| crystal | method | result |
|---|---|---|
| SrO$_{2}$ (001)/BaMg$_{2}$Sb$_{2}$ (10$\bar{1}$1) heterojunction | ML-r2SCAN+rVV10 with HSE06 band edges | electron barrier from BaMg$_{2}$Sb$_{2}$ into SrO$_{2}$ 0.9 eV |
| ZnSe (100)/MgGeAs$_{2}$ (100) heterojunction | ML-r2SCAN+rVV10 with HSE06 band edges | electron barrier from MgGeAs$_{2}$ into ZnSe 0.3 eV |
| R-3m Sr3P2O8(0001) on I4/mmm Ca4P2O(101) | ML-r2SCAN+rVV10 with HSE06 band edges | electron barrier from Ca$_{4}$P$_{2}$O into Sr$_{3}$P$_{2}$O$_{8}$ 1.6 eV |
| AgGaS$_{2}$ (101)/monoclinic BiVO$_{4}$ (110) heterojunction | ML-r2SCAN+rVV10 with HSE06 band edges | electron barrier from BiVO$_{4}$ into AgGaS$_{2}$ 0.5 eV |
| BaAu$_{2}$P$_{4}$ (011)/NaI (110) heterojunction | ML-r2SCAN+rVV10 with HSE06 band edges | electron barrier from NaI into BaAu$_{2}$P$_{4}$ -1.9 eV |
| Pmc21 AlGaN2(100) [wurtzite (11-20)] on P-43m Cu3NbS4(110) | ML-r2SCAN+rVV10 with HSE06 band edges | electron barrier from Cu$_{3}$NbS$_{4}$ into AlGaN$_{2}$ 1.2 eV |
| P-1 HfZrO4(001) [baddeleyite (001)] on P-3m1 ZrS2(0001) | ML-r2SCAN+rVV10 with HSE06 band edges | electron barrier from ZrS$_{2}$ into HfZrO$_{4}$ 2.6 eV |
| MgO (100)/Bi$_{2}$Al$_{4}$O$_{9}$ (001) heterojunction | ML-r2SCAN+rVV10 with HSE06 band edges | electron barrier from Bi$_{2}$Al$_{4}$O$_{9}$ into MgO 2.5 eV |
| R-3m Sb2Te3(0001) on 4H SiC(11-20) | ML-r2SCAN+rVV10 with HSE06 band edges | electron barrier from SiC into Sb$_{2}$Te$_{3}$ -1.8 eV |
| hexagonal CdSe (11$\bar{2}$0)/SrZn$_{2}$P$_{2}$ (0001) heterojunction, lattice match 2 | ML-r2SCAN+rVV10 with HSE06 band edges | electron barrier from SrZn$_{2}$P$_{2}$ into CdSe -0.8 eV |
| HfPdSn (110)/Xe (110) heterojunction | ML-r2SCAN+rVV10 with HSE06 band edges | electron barrier from Xe into HfPdSn -2.1 eV |
| NaI (100)/MgSe (100) heterojunction | ML-r2SCAN+rVV10 with HSE06 band edges | electron barrier from MgSe into NaI 0.9 eV |
| Pnma YScO3(001) on F-43m AlAs(110) | ML-r2SCAN+rVV10 with HSE06 band edges | electron barrier from AlAs into YScO$_{3}$ 1.7 eV |
| WS$_{2}$ (0001)/BaSnO$_{3}$ (110) heterojunction, lattice match 2 | ML-r2SCAN+rVV10 with HSE06 band edges | electron barrier from BaSnO$_{3}$ into WS$_{2}$ 1.2 eV |
| Fm-3m CrN(100) on F-43m GaAs(100) | ML-r2SCAN+rVV10 with HSE06 band edges | electron barrier from GaAs into CrN -0.5 eV |
| Fm-3m Ar(110) on P-4m2 HgCdTe2(112) [zincblende (110)] | ML-r2SCAN+rVV10 with HSE06 band edges | electron barrier from HgCdTe$_{2}$ into Ar 4.3 eV |